Fm-3m Au0.88Fe0.12 has an ML-estimated lattice parameter a of approximately 8.0 Å.

Per our discussion, CaGe6H8O7 (C2/m) has an ML-estimated volume per atom V₀ of 12.66 Å³.